Rough figures, taken from calculations and perturbed at random.

Within approximate HSE06, the E_bind (E_F at midgap, energy cost of separating the pair) for a Fe substitutional on Ga paired with a Ca substitutional on Ga (Fe_Ga–Ca_Ga) in beta-Ga2O3 (No. 12) comes to 0.0 eV.
Approximate r2SCAN puts the E_bind (F_O⁺ + Mg_Si⁰ → (F_O–Mg_Si)⁺, energy cost of separating the pair) for a Mg substitutional on Si paired with a F substitutional on O (Mg_Si–F_O) in α-quartz SiO2 (No. 154) (remark: the host may rearrange around F_O–Mg_Si(+1); the host may rearrange around Mg_Si(0)) at 1.95 eV.
The approximate HSE06 number for the E_bind (E_F at the VBM, energy cost of separating the pair) of Al on Zn's site next to a vacancy of Se in zinc-blende ZnSe (F-43m) is about -1.12 eV.
Density functional theory with approximate HSE06 puts the E_bind (Fermi level at the host's own trapped hole's level, energy cost of separating the pair) for Mg on Ti's site next to interstitial H in tetragonal SrTiO3 (I4/mcm) (remark: sensitive to the host's soft mode; the perfect host can distort, which the reference lacks; the host may rearrange around Mg_Ti–H_i(+1); the host may rearrange around Mg_Ti(0)) at about 0.21 eV.
The E_bind (Sb_Si⁺ + Zn_Si²⁻ → (Sb_Si–Zn_Si)⁻, energy cost of separating the pair) for Zn on a lattice site paired with Sb on a lattice site (Zn_Si–Sb_Si) in Si, according to approximate r2SCAN, is about 1.2 eV.
Checked the approximate HSE06 E_bind (E_F at the VBM, energy cost of separating the pair) for a Be substitutional on B paired with a Be substitutional on B (Be_B–Be_B) in BN (No. 216) (remark: a level of Be_B–Be_B(0) may be missing) and got 0.81 eV.
At the approximate r2SCAN level, the E_bind (v_O⁰ + H_i⁻ → (v_O–H_i)⁻, energy cost of separating the pair) for an interstitial H atom paired with a missing O atom (H_i–v_O) in bixbyite Y2O3 is about -0.10 eV.
Property: E_bind (N_O⁰ + v_O²⁺ → (N_O–v_O)²⁺, energy cost of separating the pair); system: a missing O atom paired with a N-on-O antisite defect (v_O–N_O) in sinoite (Si2N2O); approximate PBE0 value: 0.70 eV.
The approximate HSE06 prediction for the E_bind (E_F at the VBM, energy cost of separating the pair) of a Zn substitutional on Cu paired with a Na substitutional on Cu (Zn_Cu–Na_Cu) in cuprite (Cu2O) is about 0.65 eV.
